These calculated values have been blurred a little, so none is exact

Crystal & Case & Method & Remark & Result \\
\hline
hafnon, HfSiO4 & F_O-F_O complex & approximate HSE06 & F_O–F_O(0) has rearranged away from the named sites; the host may rearrange around F_O–F_O(0); the host may rearrange around F_O(-1) & association energy for F_O(-1) + F_O(+1) → F_O–F_O(0) 1.25 eV \\
SiO2 & C_O-V_O pair in the -2 charge state, α-quartz & approximate HSE06 & The r2SCAN search in the smaller supercell gave a path whose top lies 0.4 eV above this path's highest saddle in that same cell; In r2SCAN a form with the empty site further from the guest, or the host further rearranged, lies up to 0.8 eV below the lowest compact form; The r2SCAN search in 72 sites also met a path whose top is at only about 4.2 eV; The lowest form's or the saddle's largest moves, in the smaller cell and then in HSE06, add up to over 0.8 Å, so HSE06's value is less sure & hopping barrier for long-range diffusion (along [0 0 1]) 4.75 eV \\